1. Au4Pb3 in No. 63: ML-r²SCAN volume-normalized absorption cross section of a small nanosphere in water (700–1350 nm) 3.0 μm²/μm³
2. Sc16ZnSi2Se10O4 in No. 99: ML-r²SCAN volume-normalized absorption cross section of a small nanosphere in water (700–1350 nm) 12 μm²/μm³
3. ZrNbSn in No. 194: ML-r²SCAN volume-normalized absorption cross section of a small nanosphere in water (700–1350 nm) 4.6 μm²/μm³
4. ReCoPd in No. 62: ML-r²SCAN volume-normalized absorption cross section of a small nanosphere in water (700–1350 nm) 2.9 μm²/μm³